Machine-learning estimates for real and hypothetical materials (not calculations)

Calculations on amorphous Ba53Ti47 oxide with ML-r²SCAN with HSE06's shift (remark: a learned potential made the glass; this method failed a lab check) yield an estimated Tauc gap of 4.79 eV. With ML-r²SCAN with HSE06's shift, we obtain for amorphous Al78Zr17Lu5 oxide (remark: a learned potential made the glass; this method failed a lab check) an estimated Tauc gap of 5.62 eV. With ML-r²SCAN with HSE06's shift, we obtain for non-crystalline Hf0.39Zr0.39Mg0.22O1.78 (remark: a learned potential made the glass; this method failed a lab check) an estimated Tauc gap of 5.33 eV. Calculations on non-crystalline Zr0.86Si0.14O2 with ML-r²SCAN with HSE06's shift (remark: a learned potential made the glass; this method failed a lab check) yield an estimated Tauc gap of 5.18 eV. Calculations on non-crystalline As8Nb31S21Te40 with ML-r²SCAN with HSE06's shift (remark: a learned potential made the glass; this method failed a lab check) yield an estimated Tauc gap of 1.33 eV. With ML-r²SCAN with HSE06's shift, we obtain for non-crystalline SiNbOxNy (Si:Nb = 86:14, O:N = 94:6) (remark: a learned potential made the glass; this method failed a lab check) an estimated Tauc gap of 4.49 eV. Calculations on non-crystalline Hf0.85Y0.08Ti0.07O1.96 with ML-r²SCAN with HSE06's shift (remark: a learned potential made the glass; this method failed a lab check) yield an estimated Tauc gap of 4.54 eV. With ML-r²SCAN with HSE06's shift, we obtain for non-crystalline Ga11Ge21Te68 (remark: a learned potential made the glass; this method failed a lab check) an estimated Tauc gap of 0.60 eV. Calculations on non-crystalline B0.37Al0.36Zn0.27O1.365 with ML-r²SCAN with HSE06's shift (remark: a learned potential made the glass; this method failed a lab check) yield an estimated Tauc gap of 4.79 eV. With ML-r²SCAN with HSE06's shift, we obtain for non-crystalline S65Sb14Se21 (remark: a learned potential made the glass; this method failed a lab check) an estimated Tauc gap of 1.74 eV. With ML-r²SCAN with HSE06's shift, we obtain for amorphous Zn24Se38S25Al13 (remark: a learned potential made the glass; this method failed a lab check) an estimated Tauc gap of 2.23 eV. Calculations on non-crystalline Zn0.62W0.19Ga0.19O1.475 with ML-r²SCAN with HSE06's shift (remark: a learned potential made the glass; this method failed a lab check) yield an estimated Tauc gap of 3.69 eV.